Machine-learning estimates for known or invented materials (not calculations):

| compound | space group | functional | estimated band gap [eV] |
|---|---|---|---|
| MgCuTe | F-43m | ML-r2SCAN+rVV10 | 0.00 |